# Values estimated by a neural network for known or invented materials (not calculations)

N3 Si2 Y1 [#63]
functional: ML-r2SCAN
predicted band gap: 0.64 eV

Sr3AuSn12 [P4/mmm]
functional: ML-r2SCAN
bulk modulus: 46.3 GPa

Immm V3B4(001) on Pmna PdP2O6(010)
functional: ML-r2SCAN+rVV10
remark: this method failed a lab check
interfacial work of separation: 2.18 J/m^2

amorphous ZrO$_2$–largely disordered Hf$_3$La interface, interfacial oxygen 4.5 nm⁻²
functional: ML-r2SCAN
remark: a learned potential made the glass; this method failed a lab check
WF_eff: 3.46 eV

Ge1 O5 Sr3 [#130], Ni on the Ge site, in the growth that favours it most
functional: ML-r2SCAN with HSE06 band edges
remark: further charges may be stable
formation energy for E$_F$ in the middle of the band gap: -0.16 eV

Na$_4$Zn$_2$AgAs$_3$ (sodium zinc silver arsenide) [#148]
functional: ML-r2SCAN and r2SCAN+rVV10
low-frequency dielectric constant: 17.0

P6$_3$/mmc Zr (0001)/Cc Cu$_2$SnS$_3$ (010) Schottky contact
functional: ML-r2SCAN+rVV10 with HSE06 band edges
remark: this method failed a lab check
barrier height Φ$_{Bn}$: -0.10 eV

Ca12Gd3Ti24Ga16Cu2 [C2/m]
functional: ML-r2SCAN
G-modulus: 39.0 GPa

Fm-3m PbTe(110) on Pnma LaScO3(001)
functional: ML-r2SCAN+rVV10
remark: this method failed a lab check
interfacial work of separation: 0.69 J/m^2

TmIrIn$_2$ intermetallic [#63]
functional: ML-r2SCAN
bare plasma frequency ω$_{pl}$: 4.39 eV

LaGaO$_3$ (010) (orthorhombic perovskite type) with a NiAl (110) overlayer
functional: ML-r2SCAN+rVV10 with HSE06 band edges
barrier height Φ$_{Bn}$: 2.40 eV

CsGaTe$_3$ (cesium gallium telluride) [#14]
functional: ML-HSE06
electronic dielectric constant: 6.02

monolayer HfS2 on PtTe2
functional: ML-r2SCAN+rVV10
W$_{ad}$ (unrelaxed): 0.27 J/m^2

F6 H9 N1 Te10 Zn1 [#2]
functional: ML-r2SCAN+rVV10
effective hole mass: 1.16 mₑ

Fm$\bar{3}$m TbAs (100)/Imma Zn$_2$SnO$_4$ (001) [spinel (100)] Schottky contact
functional: ML-r2SCAN+rVV10 with HSE06 band edges
remark: this method failed a lab check; 4f levels left out
barrier height Φ$_{Bn}$: -0.01 eV

TaNbCH [P3m1], Ta migration by the vacancy mechanism, path: the easiest
functional: ML-r2SCAN on a learned potential's paths
migration barrier: 3.56 eV

Hf$_7$ZrO$_{16}$ (hafnium zirconium oxide) [#111], at 300 K
functional: ML-r2SCAN+rVV10
κ$_L$ (isotopically pure): 3.09 W m⁻¹ K⁻¹

BaNi$_2$ intermetallic [#227], Ba/Ni site exchange, charge: 0
functional: ML-r2SCAN
formation energy of a close antisite pair: 3.20 eV

La$_3$ScO$_6$ (lanthanum scandium oxide) [#36], Zr on the Sc site
functional: ML-r2SCAN with HSE06 band edges
remark: further charges may be stable
transition level ε(+/0) measured from the VBM: 4.58 eV

NbAu$_2$ on Si (110), with interfacial Au
functional: ML-r2SCAN with HSE06 band edges
remark: this method failed a lab check
barrier height Φ$_{Bn}$: 0.64 eV

BaO (110) (rock salt type) with a Pt (001) overlayer
functional: ML-r2SCAN+rVV10
remark: this method failed a lab check
interfacial work of separation: 1.76 J/m^2

amorphous ZrO$_2$–Cu$_3$Sr interface
functional: ML-r2SCAN
remark: a learned potential made the glass
W$_{sep}$ (unrelaxed): 2.20 J/m^2

Al4Zr3O12 [P1]
functional: ML-r2SCAN
electronic dielectric constant: 4.05

Ge2 N1 O3 Sc6 [#12]
functional: ML-r2SCAN
bare plasma frequency ω$_{pl}$: 3.12 eV

Ca$_3$Pt$_2$Au$_3$ intermetallic [#63]
functional: ML-r2SCAN
bare plasma frequency ω$_{pl}$: 3.36 eV

Ca$_2$VN$_3$ (calcium vanadium nitride) [#15], (110) surface plane, from the bulk band edges
functional: ML-r2SCAN
ionization potential: 3.01 eV

CuZn(110) on LaGaO3(100) (orthorhombic perovskite structure)
functional: ML-r2SCAN+rVV10 with HSE06 band edges
barrier height Φ$_{Bn}$: 2.00 eV

Fe7 La16 Ni1 O48 Pt8 [#143]
functional: ML-r2SCAN
G-modulus: 54 GPa

I-42m Cu2HgGeS4(001) on I4/mcm RbN3(001)
functional: ML-r2SCAN+rVV10 with HSE06 band edges
VBO (film − the substrate): 1.58 eV

Ca$_6$Pd$_5$Zn intermetallic [#71]
functional: ML-r2SCAN
bulk modulus: 54 GPa

La(111) on V-ended VB2(0001) (aluminium diboride structure)
functional: ML-r2SCAN+rVV10
remark: this method failed a lab check
interfacial work of separation: 3.13 J/m^2

R-3m TlBiTe2(0001) on F-43m BAs(111)B
functional: ML-r2SCAN+rVV10 with HSE06 band edges
VBO (film − the substrate): -0.27 eV